These calculated values have been blurred a little, so none is exact.

Within approximate HSE06, the binding energy (positive if they attract) (Li_Zn(-1) + v_Zn(0) → Li_Zn–v_Zn(-1)) for a nearest-neighbor Li_{Zn}–Va_{Zn} pair in zinc selenide (remark: Li_Zn–v_Zn can rearrange into a lower defect) comes to about 0.30 eV.
Question: For the monolayer tin diselenide/platinum ditelluride interface, what is the unrelaxed work of separation in approximate r2SCAN+rVV10? Answer: about 0.6 J/m².
For Sb replacing As or P at the interface of In₀.₅Al₀.₅As grown on InP(001) (1.43×10¹⁴ cm⁻²), the energy relative to the main interface site (in place of P, in the interior of InP) expected from approximate r2SCAN is about 0.0 eV.
With approximate HSE06 + SOC, the shift of the electron barrier for Al for Si in plane 4 (site 4, with 4 Si as neighbours) at a contact of amorphous Ti0.50Si0.50 on Si, sample 9 is 0.47 eV.
The approximate r2SCAN unrelaxed work of separation for a palladium gate electrode on a-SiO₂ (remark: a learned potential made the glass) is 0.30 J/m².
For the energy relative to the main interface site (in place of Ge, in the interior of Si0.5Ge0.5) for the Si₀.₅Ge₀.₅/Si(110) heterojunction with Sb on an interfacial Ge or Si site (1.19×10¹⁴ cm⁻²) (remark: the alloy is an ordered stand-in), the approximate r2SCAN value is about 0.00 eV.
Method: approximate HSE06; property: transition level above valence band (0/-1); structure: a nearest-neighbor C_{N}–S_{N} pair in aluminum nitride (remark: at or just beyond a band edge in HSE06); value: about 5.71 eV.
Based on approximate r2SCAN, the partition energy (inside Si0.5Ge0.5 less inside Si) for In in place of Ge or Si at the interface of Si0.5Ge0.5 on Si(111) (1.95×10¹⁴ per cm²) (remark: the alloy is an ordered stand-in) is estimated at about -0.30 eV.
Applied to Re migration by the vacancy mechanism in Ag (Fm-3m, fcc, on Ag's site, paired with a vacancy of Ag) (remark: The lowest form has the vacancy as far from the guest as the definition allows, so they may repel, and be kept together only by the definition), approximate r2SCAN gives the activation energy of diffusion as about 1.86 eV.
